# Surrogate-model predictions for real and hypothetical materials (not simulated directly)

At the ML-r2SCAN level, AsO(PO4) in P212121 shows a mean lattice thermal conductivity with one isotope of each element at 300 K by the Boltzmann equation in r2SCAN of 9 W/(m K).
According to ML-r2SCAN+U, CoNiBiPtO8 in C2 (temperature: 300 K) has an isotopically pure lattice thermal conductivity of 14 W/(m K).
According to ML-r2SCAN, Bi2SiO5 in Cmc21 has a mean lattice thermal conductivity with one isotope of each element at 300 K by the Boltzmann equation in r2SCAN of 1.9 W/(m K).
According to ML-r2SCAN, NaLuF4 in P4/nbm (temperature: 300 K) has an isotopically pure lattice thermal conductivity of 3.0 W/(m K).
According to ML-r2SCAN, Co2ZnSnSe4 in I-4 has a mean lattice thermal conductivity with one isotope of each element at 300 K by the Boltzmann equation in r2SCAN of 6 W/(m K).
According to ML-r2SCAN, RbBiSiO5 in Pna21 (temperature: 300 K) has an isotopically pure lattice thermal conductivity of 1.5 W/(m K).
According to ML-r2SCAN, SrGa2O4 in Ama2 (temperature: 300 K) has an isotopically pure lattice thermal conductivity of 1.4 W/(m K).
At the ML-r2SCAN level, LaSiSbO6 in P312 (temperature: 300 K) shows an isotopically pure lattice thermal conductivity of 9 W/(m K).
At the ML-r2SCAN level, Ga6ThTe8 in P-3m1 (temperature: 300 K) shows an isotopically pure lattice thermal conductivity of 2.9 W/(m K).
According to ML-r2SCAN, Mn2GaCr3S8 in R-3m (temperature: 300 K) has an isotopically pure lattice thermal conductivity of 12 W/(m K).
According to ML-r2SCAN, SrMg3Ge2Te6Se2 in P2/m (temperature: 300) has a mean lattice thermal conductivity with one isotope of each element at 300 K by the Boltzmann equation in r2SCAN of 0.7 W/(m K).
At the ML-r2SCAN+U level, Mn3SO6 in R-3 (temperature: 300 K) shows an isotopically pure lattice thermal conductivity of 2.8 W/(m K).
According to ML-r2SCAN+U, K2CoNpO6 in I4/mmm (at 300 K) has an isotopically pure lattice thermal conductivity of 4 W/(m K).
According to ML-r2SCAN, Eu2W2O9 in P-1 (temperature: 300 K) has an isotopically pure lattice thermal conductivity of 2.6 W/(m K).
At the ML-r2SCAN level, Ca3MnZn2P4 in P-1 (temperature: 300) shows a mean lattice thermal conductivity with one isotope of each element at 300 K by the Boltzmann equation in r2SCAN of 3.0 W/(m K).
According to ML-r2SCAN, La3AlPo6 in Cmc21 (temperature: 300) has a mean lattice thermal conductivity with one isotope of each element at 300 K by the Boltzmann equation in r2SCAN of 1.0 W/(m K).
According to ML-r2SCAN+rVV10, Zn2SbAs in P212121 has a mean lattice thermal conductivity with one isotope of each element at 300 K by the Boltzmann equation in r2SCAN of 2.2 W/(m K).
According to ML-r2SCAN, LiDyO2 in Pnma (temperature: 300 K) has an isotopically pure lattice thermal conductivity of 6 W/(m K).
According to ML-r2SCAN, Bi(GeN2)F in Cmcm has a mean lattice thermal conductivity with one isotope of each element at 300 K by the Boltzmann equation in r2SCAN of 5 W/(m K).
At the ML-r2SCAN+rVV10 level, Cs6Sc2Sb7As3Se9 in C2/m (at 300 K) shows an isotopically pure lattice thermal conductivity of 0.5 W/(m K).
According to ML-r2SCAN+U, CoSnF6 in P-31c (temperature: 300 K) has an isotopically pure lattice thermal conductivity of 4 W/(m K).
At the ML-r2SCAN level, Rb2PdP2 in Cmcm shows a mean lattice thermal conductivity with one isotope of each element at 300 K by the Boltzmann equation in r2SCAN of 0.9 W/(m K).
At the ML-r2SCAN+rVV10 level, SrAgP in P63/mmc (temperature: 300 K) shows an isotopically pure lattice thermal conductivity of 4 W/(m K).
According to ML-r2SCAN, Rb2BiPuO6 in Fm-3m (temperature: 300 K) has an isotopically pure lattice thermal conductivity of 3 W/(m K).
At the ML-r2SCAN level, Mn7O8 in Fm-3m (temperature: 300 K) shows an isotopically pure lattice thermal conductivity of 9 W/(m K).
According to ML-r2SCAN+U, cubic BaPuO3 (temperature: 300 K) has an isotopically pure lattice thermal conductivity of 4 W/(m K).
At the ML-r2SCAN level, FeBO2 in P21/c (temperature: 300 K) shows an isotopically pure lattice thermal conductivity of 8 W/(m K).
At the ML-r2SCAN+rVV10 level, BaAc2GeSe2 in Pm (temperature: 300 K) shows an isotopically pure lattice thermal conductivity of 4 W/(m K).
According to ML-r2SCAN, SrMg2AsP in P-1 (temperature: 300) has a mean lattice thermal conductivity with one isotope of each element at 300 K by the Boltzmann equation in r2SCAN of 4 W/(m K).
According to ML-r2SCAN+U, Al2Fe3Ni2P4O18 in P-3m1 (temperature: 300 K) has an isotopically pure lattice thermal conductivity of 5 W/(m K).
According to ML-r2SCAN, Rb3Ca2Nb9GeO28 in P-1 has a mean lattice thermal conductivity with one isotope of each element at 300 K by the Boltzmann equation in r2SCAN of 1.8 W/(m K).
According to ML-r2SCAN+rVV10, SnGe3Se4 in R3m (temperature: 300 K) has an isotopically pure lattice thermal conductivity of 2.3 W/(m K).